Surrogate-model predictions

crystal & theory & W_sep [J m-2] \\
\hline
ZnSe(110) deposited on cubic La₂O₃(110) & ML-estimated r2SCAN+rVV10 & 1.19 \\